Formula	Symmetry	Case	Functional	Remark	Result
non-crystalline B0.27C0.67N0.06 (1.739 g/cm3)	-	-	ML-r²SCAN+rVV10	a learned potential made the glass	elastic modulus 164 GPa
RbLuP2S6	P-1	-	ML-r²SCAN+rVV10	-	isotropic average of the lattice thermal conductivity tensor at 300 K without isotopic disorder (phonon Boltzmann equation, r2SCAN meta-GGA) 0.82 W m-1 K-1
TbBi2O4Cl	P4/mmm, tetragonal	point defect Pb_Bi	ML-r²SCAN with HSE06 band edges	further charges may be stable; 4f levels left out	acceptor ionization energy (0/-) 0.71 eV
Zr4CoCu3	Pmm2, orthorhombic	-	ML-r²SCAN	-	estimated electronic band gap 0.00 eV
KOH	Pnma, orthorhombic	point defect Ba_K, in the growth regime where the defect forms most readily	ML-r²SCAN with HSE06 band edges	further charges may be stable	defect formation energy with EF halfway between the VBM and CBM 0.12 eV
WIr3 deposited on H-terminated diamond(111)	-	-	ML-r²SCAN with HSE06 band edges	this method failed a lab check	n-SBH 4.68 eV
YTh3N5	P2_12_12_1, orthorhombic	point defect O_N, in the growth regime where the defect forms most readily	ML-r²SCAN with HSE06 band edges	further charges may be stable	defect formation energy with EF halfway between the VBM and CBM -0.92 eV
MoCd	Pmma, orthorhombic	Mo/Cd site exchange, charge: 0	ML-r²SCAN	-	energy required to interchange two atoms on nearby lattice sites 1.92 eV